Estimates for ideal, clean interfaces

At the ML-predicted r2SCAN+rVV10 level, a film of ZrMo2(110) on Ta2C(0001) shows an interfacial work of separation of 4.7 J m-2.
At the ML-predicted r2SCAN+rVV10 level, Pm-3m PrMg(111) on P21/c MoO2(100) shows an interfacial work of separation of 3.3 J m-2.